ML-r2SCANh predicts that calcium metatantalate (CaTa2O6) [Pmn2_1, No. 31] (remark: without LO-TO splitting) has a highest optical phonon frequency at Γ of 943 cm⁻¹.
ML-r2SCAN+U predicts that Mg3Ni3PtO8 [R-3m] (at 300 K) has a monoisotopic lattice thermal conductivity of 13.9 W m⁻¹ K⁻¹.
ML-r2SCAN predicts that HfFe2Zn [Fm-3m, No. 225] has a bulk modulus B of 125 GPa.
ML-RPBE predicts that a (110)-oriented surface of Ca2MgNi4As3 [P-4m2, No. 115] has an Ead of N using RPBE of 0.00 eV.
ML-r2SCAN with HSE06 band edges gives Ti2N on InAlAs2(001) (remark: this method failed a lab check) a ΦBn of 0.54 eV.
ML-HSE06 gives amorphous La0.7Si0.19Ca0.11O1.54 (remark: a learned potential made the glass) a predicted energy gap including band tails of 5.03 eV.
ML-r2SCAN predicts that a (110)-oriented surface of PbMnSi2O6 [C2/c, No. 15] has a surface energy of 0.66 J m⁻².
ML-r2SCAN+rVV10 gives the (001) surface of CsGaRhSeO6 [C2221] an ionization energy of 3.08 eV.
ML-HSEsol gives SiP4C4 [Pmmn, No. 59] a predicted bandgap of 1.38 eV.
an ML model of a dielectric-dependent hybrid+SOC gives the interface of PbSnO3 with LaScO3 grown on SrTiO3(001) (remark: this method failed a lab check) a valence-band edge of PbSnO3 above that of LaScO3 of 0.51 eV.
ML-BEEF-vdW, on RPBE's structures gives a (100)-oriented surface of LuPdBi [F-43m, No. 216] an adsorption energy ΔE_H calculated with the BEEF-vdW functional of 0.13 eV.
ML-r2SCAN gives AgAu2AsS4 [I-42m, No. 121] a predicted bandgap of 0.03 eV.